Machine-learning estimates, not calculations

PrHg(111) with a Fe₃C(010) overlayer
functional: ML-predicted r²SCAN+rVV10
work of separation: 2.57 J m⁻²

Ca(111) with a LiPd(0001) overlayer
functional: ML-predicted r²SCAN+rVV10
work of separation: 2.8 J m⁻²

Cmcm CrB(010) on I41/amd Mg2NF(001)
functional: ML-predicted r²SCAN+rVV10
remark: this method failed a lab check: work of separation
work of separation: 3 J m⁻²

TmMg(110) with a TiAl(110) overlayer
functional: ML-predicted r²SCAN+rVV10
work of separation: 2.38 J m⁻²

Ir(111) on Ga2O3(0001) (corundum structure)
functional: ML-predicted r²SCAN+rVV10
remark: this method failed a lab check: a work of adhesion's change between two substrates
work of separation: 1.21 J m⁻²

LaMg₂(111) with a Sm(0001) overlayer
functional: ML-predicted r²SCAN+rVV10
work of separation: 1.84 J m⁻²

WSe₂(0001) with a Sr₄As₂O(001) overlayer
functional: ML-predicted r²SCAN+rVV10
work of separation: 0.48 J m⁻²

Cs₂PtCl₆(111) with a PtS(100) overlayer
functional: ML-predicted r²SCAN+rVV10
work of separation: 0.67 J m⁻²

CdGeAs₂(110) with a HoRh(110) overlayer
functional: ML-predicted r²SCAN+rVV10
remark: this method failed a lab check: work of separation
work of separation: 2.15 J m⁻²

As₂SO₆(001) with an YPO₄(100) overlayer
functional: ML-predicted r²SCAN+rVV10
work of separation: 0.47 J m⁻²

Nb₃Pt(100) with a Sr(101̄0) overlayer
functional: ML-predicted r²SCAN+rVV10
work of separation: 2.21 J m⁻²

Cmmm Ta5B6(010) on P-421m AgYTe2(001)
functional: ML-predicted r²SCAN+rVV10
remark: this method failed a lab check: work of separation
work of separation: 1.12 J m⁻²

YNbO₄(221̄) with a Nb₂B₃(010) overlayer
functional: ML-predicted r²SCAN+rVV10
remark: this method failed a lab check: work of separation
work of separation: 2 J m⁻²

Pd(001) on Y2Si2O7(111) (thortveitite structure)
functional: ML-predicted r²SCAN+rVV10
remark: this method failed a lab check: a work of adhesion's change between two substrates
work of separation: 0.99 J m⁻²

KDyS₂(101̄4) with a ScPt(110) overlayer
functional: ML-predicted r²SCAN+rVV10
remark: this method failed a lab check: work of separation
work of separation: 1.03 J m⁻²

P63/mmc MoSe2(0001) on P-3m1 ZrS2(0001)
functional: ML-predicted r²SCAN+rVV10
work of separation: 0.33 J m⁻²

LaZn(110) with a ZrTe(101̄1) overlayer
functional: ML-predicted r²SCAN+rVV10
work of separation: 2.19 J m⁻²

KMgH₃(110) with a SrNbO₃(010) overlayer
functional: ML-predicted r²SCAN+rVV10
remark: this method failed a lab check: work of separation
work of separation: 1.25 J m⁻²

Hf(0001) on SrVO3(110) (cubic perovskite structure)
functional: ML-predicted r²SCAN+rVV10
remark: this method has passed no lab check, and failed one on pairs that react
work of separation: 3.21 J m⁻²

Ca₃WO₆(001) with a VIr₃(100) overlayer
functional: ML-predicted r²SCAN+rVV10
remark: this method failed a lab check: work of separation
work of separation: 2 J m⁻²

P42/mnm CoGa3(111) on Pm-3m TiRu(111)
functional: ML-predicted r²SCAN+rVV10
work of separation: 4.36 J m⁻²

P-31c Ti6O(10-10) on P63mc BeO(10-10)
functional: ML-predicted r²SCAN+rVV10
remark: this method failed a lab check: work of separation
work of separation: 1.65 J m⁻²

TiGe₂(010) with a Pd(100) overlayer
functional: ML-predicted r²SCAN+rVV10
work of separation: 3.72 J m⁻²

KH(110) with a Fe₄N(100) overlayer
functional: ML-predicted r²SCAN+rVV10
remark: this method failed a lab check: work of separation
work of separation: 1.05 J m⁻²

Rb₂Se(110) with an Au(110) overlayer
functional: ML-predicted r²SCAN+rVV10
remark: this method failed a lab check: work of separation
work of separation: 1.02 J m⁻²

YRh₂(100) with a HgIn(011̄2) overlayer
functional: ML-predicted r²SCAN+rVV10
work of separation: 2.68 J m⁻²

4H SiC(0001)A with a Mg(101̄0) overlayer
functional: ML-predicted r²SCAN+rVV10
remark: this method failed a lab check: work of separation
work of separation: 3.06 J m⁻²

Cs₂S₃(110) with a KTbS₂(0001) overlayer
functional: ML-predicted r²SCAN+rVV10
work of separation: 0.48 J m⁻²

SrPd₅(0001) with a LaGa₂(0001) overlayer
functional: ML-predicted r²SCAN+rVV10
work of separation: 3.91 J m⁻²

AlPO₄(101̄0) with a Fe₃Al₂Si₄(010) overlayer
functional: ML-predicted r²SCAN+rVV10
remark: this method failed a lab check: work of separation
work of separation: 0.98 J m⁻²

ErAs(100) with a ScAl₃(100) overlayer
functional: ML-predicted r²SCAN+rVV10
work of separation: 1.78 J m⁻²

BaZrO₃(100) with a Ni₃Sn₄(001) overlayer
functional: ML-predicted r²SCAN+rVV10
remark: this method failed a lab check: work of separation
work of separation: 0.94 J m⁻²